Surrogate-model predictions

| crystal | theory | remark | result |
|---|---|---|---|
| bismuth oxyiodide (001) [P4/nmm] deposited on zinc sulfide (10-10) [P63mc] [4H polytype] | surrogate r²SCAN+rVV10 | - | work of separation (WoS) 0.23 J m⁻² |
| Ru7B3(11-20) [P63mc] deposited on ScAuSn(110) [F-43m] | surrogate r²SCAN+rVV10 | this method failed a lab check: work of separation | work of separation (WoS) 3.81 J m⁻² |
| R-3m RbSmS2(10-14) on I-42d ZnSnSb2(110) | surrogate r²SCAN+rVV10 | - | work of separation (WoS) 0.47 J m⁻² |
| silicon ditelluride (10-10) [P-3m1] deposited on lutetium(10-11) [P63/mmc] | surrogate r²SCAN+rVV10 | - | work of separation (WoS) 2.78 J m⁻² |
| Fm-3m InTe(110) on Pm-3m TmMg(100) | surrogate r²SCAN+rVV10 | - | work of separation (WoS) 2.46 J m⁻² |
| ScPt3(111) [Pm-3m] deposited on trivanadium silicide (111) [Pm-3n] | surrogate r²SCAN+rVV10 | - | work of separation (WoS) 4.23 J m⁻² |
| praseodymium dihydride (110) [Fm-3m] deposited on silver(111) [Fm-3m] | surrogate r²SCAN+rVV10 | - | work of separation (WoS) 1.39 J m⁻² |
| copper(001) on top of rutile-type titanium dioxide (110) | surrogate r²SCAN+rVV10 | this method failed a lab check: a work of adhesion's change between two substrates | interfacial cleavage energy 1.4 J m⁻² |
| hafnium(10-11) [P63/mmc] deposited on holmium(10-11) [P63/mmc] | surrogate r²SCAN+rVV10 | - | work of separation (WoS) 2.78 J m⁻² |
| tungsten disilicide (001) [I4/mmm] deposited on Ni2In3(10-10) [P-3m1] | surrogate r²SCAN+rVV10 | - | work of separation (WoS) 2.83 J m⁻² |
| P63/mmc TaS2(0001) on Pm-3n W(110) | surrogate r²SCAN+rVV10 | - | work of separation (WoS) 2.47 J m⁻² |
| P21/m ZrTe3(001) on Pnma Sr3SiO(100) | surrogate r²SCAN+rVV10 | this method failed a lab check: work of separation | work of separation (WoS) 1.15 J m⁻² |